SrZr0.75Hf0.25O3/PbHf0.75Ti0.25O3 on BiIn0.75Lu0.25O3(001) by an ML model of a dielectric-dependent hybrid+SOC (remark: this method failed a lab check) => VBM of SrZr<sub>0.75</sub>Hf<sub>0.25</sub>O<sub>3</sub> relative to PbHf<sub>0.75</sub>Ti<sub>0.25</sub>O<sub>3</sub> -1.23 eV
LaAlO<sub>3</sub>–K<sub>0.5</sub>Ag<sub>0.5</sub>Nb<sub>0.75</sub>Sb<sub>0.25</sub>O<sub>3</sub> heterointerface, coherently strained to (001)-oriented LaAlO<sub>3</sub> by an ML model of a dielectric-dependent hybrid+SOC (remark: this method failed a lab check) => VBM of LaAlO<sub>3</sub> relative to K<sub>0.5</sub>Ag<sub>0.5</sub>Nb<sub>0.75</sub>Sb<sub>0.25</sub>O<sub>3</sub> -0.52 eV
LaGaO<sub>3</sub>–KTa<sub>0.25</sub>Sb<sub>0.75</sub>O<sub>3</sub> heterointerface, coherently strained to (001)-oriented SrTiO<sub>3</sub> by an ML model of a dielectric-dependent hybrid+SOC (remark: this method failed a lab check) => VBM of LaGaO<sub>3</sub> relative to KTa<sub>0.25</sub>Sb<sub>0.75</sub>O<sub>3</sub> 0.52 eV
Ba<sub>0.5</sub>Sr<sub>0.5</sub>Ti<sub>0.5</sub>Ge<sub>0.5</sub>O<sub>3</sub>–Sr<sub>0.5</sub>Ca<sub>0.5</sub>TiO<sub>3</sub> heterointerface, coherently strained to (001)-oriented KTaO<sub>3</sub> by an ML model of a dielectric-dependent hybrid+SOC (remark: this method failed a lab check) => VBM of Ba<sub>0.5</sub>Sr<sub>0.5</sub>Ti<sub>0.5</sub>Ge<sub>0.5</sub>O<sub>3</sub> relative to Sr<sub>0.5</sub>Ca<sub>0.5</sub>TiO<sub>3</sub> -0.05 eV
β-In<sub>0.25</sub>Ga<sub>1.75</sub>O<sub>3</sub>–β-AlIn<sub>0.5</sub>Ga<sub>0.5</sub>O<sub>3</sub> heterointerface, coherently strained to (010)-oriented β-AlIn<sub>0.5</sub>Ga<sub>0.5</sub>O<sub>3</sub> by an ML model of a dielectric-dependent hybrid+SOC (remark: this method failed a lab check) => VBM of β-In<sub>0.25</sub>Ga<sub>1.75</sub>O<sub>3</sub> relative to β-AlIn<sub>0.5</sub>Ga<sub>0.5</sub>O<sub>3</sub> 0.04 eV
SrZrO<sub>3</sub>–Ba<sub>0.5</sub>Pb<sub>0.5</sub>ZrO<sub>3</sub> heterointerface, coherently strained to (001)-oriented LaGaO<sub>3</sub> by an ML model of a dielectric-dependent hybrid+SOC (remark: this method failed a lab check) => VBM of SrZrO<sub>3</sub> relative to Ba<sub>0.5</sub>Pb<sub>0.5</sub>ZrO<sub>3</sub> -1.10 eV
KNbO<sub>3</sub>–CaZrO<sub>3</sub> heterointerface, coherently strained to (001)-oriented K<sub>0.5</sub>Ag<sub>0.5</sub>TaO<sub>3</sub> by an ML model of a dielectric-dependent hybrid+SOC (remark: this method failed a lab check) => VBM of KNbO<sub>3</sub> relative to CaZrO<sub>3</sub> 0.45 eV
β-AlGaO<sub>3</sub>–β-Al<sub>0.75</sub>In<sub>0.25</sub>GaO<sub>3</sub> heterointerface, coherently strained to (010)-oriented β-Al<sub>0.75</sub>Ga<sub>1.25</sub>O<sub>3</sub> by an ML model of a dielectric-dependent hybrid+SOC (remark: this method failed a lab check) => VBM of β-AlGaO<sub>3</sub> relative to β-Al<sub>0.75</sub>In<sub>0.25</sub>GaO<sub>3</sub> -0.05 eV
NaNbO<sub>3</sub>–PbSnO<sub>3</sub> heterointerface, coherently strained to (001)-oriented KTa<sub>0.25</sub>Nb<sub>0.75</sub>O<sub>3</sub> by an ML model of a dielectric-dependent hybrid+SOC (remark: this method failed a lab check) => VBM of NaNbO<sub>3</sub> relative to PbSnO<sub>3</sub> -0.41 eV
SrZr<sub>0.75</sub>Sn<sub>0.25</sub>O<sub>3</sub>–PbHf<sub>0.25</sub>Ti<sub>0.75</sub>O<sub>3</sub> heterointerface, coherently strained to (001)-oriented KNbO<sub>3</sub> by an ML model of a dielectric-dependent hybrid+SOC (remark: this method failed a lab check) => VBM of SrZr<sub>0.75</sub>Sn<sub>0.25</sub>O<sub>3</sub> relative to PbHf<sub>0.25</sub>Ti<sub>0.75</sub>O<sub>3</sub> -1.55 eV
LaGaO<sub>3</sub>–La<sub>0.5</sub>Bi<sub>0.5</sub>Al<sub>0.25</sub>Sc<sub>0.75</sub>O<sub>3</sub> heterointerface, coherently strained to (001)-oriented SrTiO<sub>3</sub> by an ML model of a dielectric-dependent hybrid+SOC (remark: this method failed a lab check) => VBM of LaGaO<sub>3</sub> relative to La<sub>0.5</sub>Bi<sub>0.5</sub>Al<sub>0.25</sub>Sc<sub>0.75</sub>O<sub>3</sub> -0.94 eV
PbZrO<sub>3</sub>–SrZr<sub>0.75</sub>Hf<sub>0.25</sub>O<sub>3</sub> heterointerface, coherently strained to (001)-oriented NdScO<sub>3</sub> by an ML model of a dielectric-dependent hybrid+SOC (remark: this method failed a lab check) => VBM of PbZrO<sub>3</sub> relative to SrZr<sub>0.75</sub>Hf<sub>0.25</sub>O<sub>3</sub> 1.34 eV